| formula | symmetry | method | ε″ (interband, 0.75 eV) |
|---|---|---|---|
| O2Ni9Pt | P4/mmm, no. 123 | ML-r²SCAN | 64 |
| Hf8C3ON4 | R-3m, no. 166 | ML-r²SCAN | 41.6 |
| Cr2Ta3S6 | P63/mcm, no. 193 | ML-r²SCAN | 13.7 |
| Co6Fe2Sc3Zr6Mg4 | I4/mcm, no. 140 | ML-r²SCAN | 43.9 |
| HgCu3Nb3TiS14 | R-3, no. 148 | ML-r2SCAN+rVV10 | 9.7 |
| Gd2Zn3B4Ir6Pt13 | P6/mmm, no. 191 | ML-r²SCAN | 55 |
| IrCoZrSc | F-43m, no. 216 | ML-r²SCAN | 24.5 |
| AuRu5Mn2 | Amm2, no. 38 | ML-r²SCAN | 84 |
| Cd3Al | P63/mmc, no. 194 | ML-r²SCAN | 96 |
| Sc5O2 | P-1 | ML-r²SCAN | 30.1 |
| BaSrPtZn | R3m | ML-r2SCAN+rVV10 | 39.6 |
| InNi6La12 | Im-3, no. 204 | ML-r²SCAN | 59 |
| Sr3Al3Ge2 | Cmcm | ML-r²SCAN | 17.3 |
| CuRh3P2 | C2/m | ML-r²SCAN | 36.0 |
| Sn3Al2Ba3 | Cmm2, no. 35 | ML-r²SCAN | 14.6 |
| PaNb3AlN3 | P-3m1 | ML-r²SCAN | 44.0 |
| Rh4SbAs3 | Pm, no. 6 | ML-r²SCAN | 27.0 |
| Bi8Ag3Y4Sr3Ba4 | P31m, no. 157 | ML-r2SCAN+rVV10 | 4.21 |
| RhZr2Ge2 | P4/mbm, no. 127 | ML-r²SCAN | 21.1 |
| NbRh6Ga5 | Cmmm | ML-r²SCAN | 27.7 |
| AgMn4 | I4/mmm, no. 139 | ML-r²SCAN | 30.6 |
| Pd11AgNi3Fe2Ti2 | P3m1, no. 156 | ML-r²SCAN | 58 |
| HfZn8W3 | P3m1 | ML-r²SCAN | 51 |
| CaIrSi5 | P4/mmm | ML-r²SCAN | 35.9 |